# Output of a DFT surrogate for possibly hypothetical materials (not simulated directly)

At the ML-DD-RSH-CAM level, the point defect V_O in orthorhombic lithium metaborate (LiBO2) (Pbcm) (remark: further charges may be stable) shows a (0/-1) acceptor level above the valence band of 9.1 eV.